Surrogate-model predictions

monoclinic HfO2, complex of substitutional selenium on the oxygen sublattice and strontium in place of one hafnium atom; ML-estimated HSE06; charge-neutral pair binding energy 2.97 eV